# Surrogate-model predictions for real and hypothetical materials (not first-principles results)

amorphous In36Zn36Ir28 oxide by ML-r2SCAN with HSE06's shift (remark: a learned potential made the glass; this method failed a lab check) -> predicted Tauc gap 2.78 eV